Within ML-r²SCAN, CaMgS2 (Cmce) is found to have a heat capacity per unit mass at constant volume and 298 K of 0.706 J/g·K.